Surrogate-model predictions

- MgS(100) on top of MnTe(10-12): ML-predicted r²SCAN+rVV10 work of interfacial separation 0.36 J m⁻²
- Fm-3m PbSe(100) on R-3m LaCuO2(01-12): ML-predicted r²SCAN+rVV10 work of interfacial separation 0.63 J m⁻²
- BaTiF₆(11-20) on top of MnO(100): ML-predicted r²SCAN+rVV10 work of interfacial separation 0.7 J m⁻²
- BiNbO₄(100) on top of HfO₂(011) (Pbca): ML-predicted r²SCAN+rVV10 work of interfacial separation 1.8 J m⁻²
- Ti₆O(10-10) on top of TmTl(111): ML-predicted r²SCAN+rVV10 work of interfacial separation 3.03 J m⁻²
- BaMg₂Sb₂(0001) on top of RbErS₂(0001): ML-predicted r²SCAN+rVV10 work of interfacial separation 0.2 J m⁻²
- Ru(0001) on a B-terminated Mo₂B(001) substrate: ML-predicted r²SCAN+rVV10 (remark: this method has passed no lab check, and failed one on pairs that react) work of separation (WoS) 5.05 J m⁻²
- Ta₂B(001) on top of CaNb₂O₄(100): ML-predicted r²SCAN+rVV10 (remark: this method failed a lab check: work of separation) work of interfacial separation 1.94 J m⁻²
- P-421c Pd4S(110) on Pm-3m YMg(110): ML-predicted r²SCAN+rVV10 work of interfacial separation 4.03 J m⁻²
- Pd₃B(110) on top of TiSi(210): ML-predicted r²SCAN+rVV10 work of interfacial separation 3.42 J m⁻²
- Co₂B(110) on top of SrMg₂N₂(0001): ML-predicted r²SCAN+rVV10 (remark: this method failed a lab check: work of separation) work of interfacial separation 1.84 J m⁻²
- Pnma Pt3Ge2(001) on Pc Ag2ZnSiS4(010): ML-predicted r²SCAN+rVV10 (remark: this method failed a lab check: work of separation) work of interfacial separation 0.71 J m⁻²
- Ti₃AlC₂(0001) on top of NdMg₂(111): ML-predicted r²SCAN+rVV10 work of interfacial separation 2.84 J m⁻²
- tetragonal HfO₂(100) on top of cubic ZnS(100): ML-predicted r²SCAN+rVV10 work of interfacial separation 1.18 J m⁻²
- DyH₂(111) on top of Na₃P(0001): ML-predicted r²SCAN+rVV10 (remark: this method failed a lab check: work of separation) work of interfacial separation 0.62 J m⁻²
- ZrB₂(10-11) on top of Pt(110): ML-predicted r²SCAN+rVV10 work of interfacial separation 4.78 J m⁻²
- V(110) on top of Na₂Te(111): ML-predicted r²SCAN+rVV10 (remark: this method failed a lab check: work of separation) work of interfacial separation 0.69 J m⁻²
- cubic CuI(110) on top of PtAs₂(110): ML-predicted r²SCAN+rVV10 work of interfacial separation 1.07 J m⁻²
- Pm-3m HoTl(100) on P6/mmm HfB2(11-20): ML-predicted r²SCAN+rVV10 work of interfacial separation 3.62 J m⁻²
- Al(100) on top of Hf₃Si₂(110): ML-predicted r²SCAN+rVV10 work of interfacial separation 3.54 J m⁻²
- Pm-3m MgAu(100) on R-3m RbLaO2(10-14): ML-predicted r²SCAN+rVV10 (remark: this method failed a lab check: work of separation) work of interfacial separation 0.72 J m⁻²
- P6/mmm TaB2(10-11) on I4/mmm TiH2(101): ML-predicted r²SCAN+rVV10 work of interfacial separation 2.58 J m⁻²
- PtSi(100) on top of MoP(0001): ML-predicted r²SCAN+rVV10 work of interfacial separation 4.27 J m⁻²
- Au(110) on top of LaPb₃(100): ML-predicted r²SCAN+rVV10 work of interfacial separation 2.24 J m⁻²